Surrogate-model predictions

A C-on-Ga substitution complexed with a Se-on-As substitution in GaAs was studied in ML-estimated DFT-HSE06, where its binding energy (energy cost of separating the pair) for C_{Ga}⁺ + Se_{As}⁺ ⇌ (C_{Ga}–Se_{As})²⁺ equals -0.41 eV.
An Y-on-Sn substitution complexed with interstitial Li in tetragonal SnO was studied in estimated DFT-HSE06, where its binding energy (energy cost of separating the pair) for Y_{Sn}⁺ + Liᵢ⁺ + 2 e⁻ ⇌ (Y_{Sn}–Liᵢ)⁰ equals -0.26 eV.
A Fe-on-Ga substitution complexed with a W-on-Ga substitution in GaN was studied in ML-estimated DFT-HSE06, where its binding energy (energy cost of separating the pair) for Fe_{Ga}⁻ + W_{Ga}⁺ ⇌ (Fe_{Ga}–W_{Ga})⁰ equals 0.73 eV.
Within surrogate DFT-HSE06, an As substitutional complexed with interstitial Li in Si is found to have a binding energy (energy cost of separating the pair) for neutral pair from neutral constituents of 0.04 eV.
Within ML-estimated DFT-HSE06, a Cl-on-C substitution complexed with a N-on-C substitution in zinc blende SiC is found to have a binding energy (energy cost of separating the pair) for neutral pair from neutral constituents of 0.19 eV.
Within ML-estimated DFT-HSE06, a N-on-O substitution complexed with a P-on-O substitution in monoclinic HfO₂ is found to have a binding energy (energy cost of separating the pair) for N_{O}³⁺ + P_{O}⁵⁺ ⇌ (N_{O}–P_{O})⁸⁺ of 0.51 eV.
Within ML-estimated DFT-HSE06, a N-on-O antisite defect complexed with a S-on-O substitution in sinoite (Si₂N₂O) is found to have a binding energy (energy cost of separating the pair) for N_{O}⁰ + S_{O}⁰ ⇌ (N_{O}–S_{O})⁰ of 0.17 eV.
C on Ge's site next to Te on Ge's site in diamond-cubic Ge (Fd-3m) was studied in estimated DFT-HSE06, where its binding energy (energy cost of separating the pair) for neutral pair from neutral constituents equals 0.42 eV.
Within ML-predicted DFT-HSE06, Cl on O's site next to Li on Mg's site in MgO (Fm-3m) is found to have a binding energy (energy cost of separating the pair) for Cl_{O}⁺ + Li_{Mg}⁰ ⇌ (Cl_{O}–Li_{Mg})⁺ of 0.75 eV.
A Fe-on-Mo substitution complexed with a Sr-on-Mo substitution in molybdenite (MoS₂) (P6₃/mmc, no. 194) was studied in ML-predicted DFT-HSE06, where its binding energy (energy cost of separating the pair) for Fe_{Mo}⁰ + Sr_{Mo}⁰ ⇌ (Fe_{Mo}–Sr_{Mo})⁰ equals 0.34 eV.
Within ML-predicted DFT-HSE06, the Si vacancy complexed with interstitial Be in hafnon (HfSiO₄) is found to have a binding energy (energy cost of separating the pair) for neutral pair from neutral constituents of 8.94 eV.
Within ML-DFT-HSE06, O on N's site next to interstitial vanadium (V, which isn't a vacancy) in BN (F-43m) is found to have a binding energy (energy cost of separating the pair) for neutral pair from neutral constituents of 2.61 eV.
A Be-on-Al substitution complexed with a Sc-on-Al substitution in AlN was studied in estimated DFT-HSE06, where its binding energy (energy cost of separating the pair) for Be_{Al}⁰ + Sc_{Al}⁰ ⇌ (Be_{Al}–Sc_{Al})⁰ equals 0.12 eV.
Within ML-predicted DFT-HSE06, Li on Al's site next to interstitial Na in alpha-Al2O3 (R-3c) is found to have a binding energy (energy cost of separating the pair) for p-type limit, E_F = E_v of 0.07 eV.
Within ML-estimated DFT-HSE06, a S-on-O substitution complexed with interstitial N in α-quartz SiO₂ (P3₂21, no. 154) is found to have a binding energy (energy cost of separating the pair) for S_{O}⁺ + Nᵢ²⁺ ⇌ (S_{O}–Nᵢ)³⁺ of 0.4 eV.
A Li-on-Sn substitution complexed with a Si-on-O substitution in rutile SnO₂ (P4₂/mnm, no. 136) was studied in ML-estimated DFT-HSE06, where its binding energy (energy cost of separating the pair) for Li_{Sn}³⁻ + Si_{O}⁴⁺ ⇌ (Li_{Sn}–Si_{O})⁺ equals 6.2 eV.
Within surrogate DFT-HSE06, the In vacancy complexed with an O self-interstitial in c-In₂O₃ is found to have a binding energy (energy cost of separating the pair) for neutral pair from neutral constituents of 1.52 eV.
Within surrogate DFT-HSE06, a Sr-on-Zr substitution complexed with interstitial Cr in monoclinic ZrO₂ is found to have a binding energy (energy cost of separating the pair) for Sr_{Zr}²⁻ + Crᵢ⁰ ⇌ (Sr_{Zr}–Crᵢ)²⁻ of 0.36 eV.
A Br-on-O substitution complexed with the Ti vacancy in anatase TiO₂ was studied in surrogate DFT-HSE06, where its binding energy (energy cost of separating the pair) for n-type limit, E_F = E_c equals 1.4 eV.
Within ML-predicted DFT-HSE06, Y on Zn's site next to interstitial K in wurtzite ZnO (P63mc) is found to have a binding energy (energy cost of separating the pair) for p-type limit, E_F = E_v of -0.45 eV.
Within surrogate DFT-HSE06, an Ag-on-Ga substitution complexed with a Sn-on-In substitution in monoclinic InGaZnO₄ (P2/m, no. 10) (ordered alloy) is found to have a binding energy (energy cost of separating the pair) for Ag_{Ga}²⁻ + Sn_{In}⁺ ⇌ (Ag_{Ga}–Sn_{In})⁻ of 0.67 eV.
A Mg substitutional complexed with a Pt substitutional in cubic C (Fd3̄m, no. 227) was studied in ML-predicted DFT-HSE06, where its binding energy (energy cost of separating the pair) for Mg_{C}⁻ + Pt_{C}⁰ ⇌ (Mg_{C}–Pt_{C})⁻ equals 4.91 eV.
Within estimated DFT-HSE06, a Zn-on-Si substitution complexed with interstitial K in tetragonal ZrSiO₄ (I4₁/amd, no. 141) is found to have a binding energy (energy cost of separating the pair) for Zn_{Si}⁻ + Kᵢ⁺ ⇌ (Zn_{Si}–Kᵢ)⁰ of 0.87 eV.
A N-on-Si substitution complexed with the Ge vacancy in zinc blende SiGe (F4̄3m, no. 216) (ordered alloy) was studied in ML-predicted DFT-HSE06, where its binding energy (energy cost of separating the pair) for N_{Si}⁻ + V_{Ge}⁻ ⇌ (N_{Si}–V_{Ge})²⁻ equals 1.71 eV.
A Ga-on-As substitution complexed with interstitial F in cubic BAs (F4̄3m, no. 216) was studied in surrogate DFT-HSE06, where its binding energy (energy cost of separating the pair) for Ga_{As}⁻ + Fᵢ⁺ ⇌ (Ga_{As}–Fᵢ)⁰ equals 1.37 eV.
Within surrogate DFT-HSE06, a C-on-Zr substitution complexed with a Zn-on-Zr substitution in monoclinic HfZrO₄ (Pc, no. 7) (ordered alloy) is found to have a binding energy (energy cost of separating the pair) for C_{Zr}⁰ + Zn_{Zr}⁻ ⇌ (C_{Zr}–Zn_{Zr})⁻ of 0.94 eV.
Zn on Ge's site next to Zr on Ge's site in rutile GeO2 (P42/mnm) was studied in ML-predicted DFT-HSE06, where its binding energy (energy cost of separating the pair) for p-type limit, E_F = E_v equals 0.23 eV.